Estimates, from a fitted model

# ML-estimated lattice constant a [Å]; ML-estimated volume per atom [Å³]; ML-estimated Debye temperature [K]; ML-estimated thermal expansion coefficient α [10⁻⁶/K]
Lu21Fe8Sb7C12 [Fm-3m], 9.00 18.14 281 8.8
ZnRh1.92Ga0.08O4 [Fd-3m, #227], 8.72 11.01 425 6.3
Li2H6PtO6 [P-3, #147], 5.662 7.93 425 21.9
ZnEu1.65La0.35O4 [Fd-3m, #227], 8.35 13.95 375 8.1
BiPbO3F [P-62c, #190], 8.15 14.88 235 14.1
HgBa2FeSe4.0293S0.0407 [P4/mmm, #123], 6.74 29.0 185 13.4
Sr5Eu8Zn4O21 [I4/m, #87], 7.56 13.92 360 10.9
FSeSm [P4/nmm, #129], 4.011 18.89 309 13.0